ML-r2SCAN with HSE06 band edges predicts that Re₃B deposited on diamond(111) (remark: this method failed a lab check) has a φ_Bn of 4.36 eV.